These calculated values have been blurred a little, so none is exact.

The approximate DFT (r2SCAN) result for the diffusion activation energy of migration of the Zn_{W}–V_{W} pair in bcc W (Im-3m, cubic) is 5.50 eV.
With approximate DFT (r2SCAN), the diffusion activation energy for migration of the W_{Al}–V_{Al} pair in fcc Al (Fm-3m, cubic) is 3.17 eV.
Property: diffusion activation energy; system: migration of the Zn_{W}–V_{W} pair in bcc W (Im-3m, cubic); approximate DFT (r2SCAN) value: about 5.1 eV.
Checked the approximate DFT (r2SCAN) diffusion activation energy for migration of the Ru_{Ni}–V_{Ni} pair in fcc Ni (Fm-3m, cubic) and got about 2.82 eV.
We report the approximate DFT (r2SCAN) diffusion activation energy for migration of the W_{Nb}–V_{Nb} pair in bcc Nb (Im-3m, cubic) as about 4.01 eV.
The predicted diffusion activation energy for migration of the Re_{Ir}–V_{Ir} pair in fcc Ir (Fm-3m, cubic), using approximate DFT (r2SCAN), is about 5.03 eV.
The approximate DFT (r2SCAN) number for the diffusion activation energy of Ag migration by the vacancy mechanism in Mo (Im-3m, bcc, on Mo's site, paired with a vacancy of Mo) is about 4.55 eV.
Result for migration of the Ta_{Ag}–V_{Ag} pair in fcc Ag (Fm-3m, cubic) (remark: The lowest form has the vacancy as far from the guest as the definition allows, so they may repel, and be kept together only by the definition), approximate DFT (r2SCAN) level, diffusion activation energy: 1.4 eV.
Approximate DFT (r2SCAN) predicts the diffusion activation energy for Ni migration by the vacancy mechanism in Ti (P63/mmc, hcp, on Ti's site, paired with a vacancy of Ti) to be 2.77 eV.
Going by approximate DFT (r2SCAN), the diffusion activation energy for migration of the Ag_{Ir}–V_{Ir} pair in fcc Ir (Fm-3m, cubic) should be 3.91 eV.
